# Learned estimates of DFT results for known or invented materials

ML-r2SCAN predicts that KTaSb2O6 [P-1] has an electronic permittivity of 4.10.
ML-r²SCAN+rVV10 predicts that Mg2NiInSe4 [I-4] (at 300 K) has an isotopically pure lattice thermal conductivity of 4.4 W/(m K).